{"compound": "triclinic Ba₂La₄Nb₂SeO₁₅", "space_group": "P-1", "method": "ML-r²SCAN", "static dielectric constant": 26}
{"compound": "cubic KSc₃F₁₀", "space_group": "Fm-3m", "method": "ML-r²SCAN", "static dielectric constant": 10}